ML estimates for known or invented materials (not first-principles results):

When a neutral Va_Nb center in C2N38Nb2Ti31 (space group R3m, rhombohedral) (μ_Nb at the Nb-rich limit) is calculated with ML-r²SCAN, the formation energy E_f is 2.7 eV.
When a neutral O vacancy in Li7W5O16 (space group P1) (O-rich) is calculated with ML-r²SCAN+U, the formation energy E_f is 4.9 eV.